Estimated by a model fitted to DFT

ZrPtGe(001) (Pnma)/TiW(111) (Fd-3m) [bcc (111)] junction by surrogate r2SCAN+rVV10 -> work of separation 4.66 J/m²
Fm-3m YN(100) on I-42d AgGaTe2(110) by surrogate r2SCAN+rVV10 -> work of separation 0.63 J/m²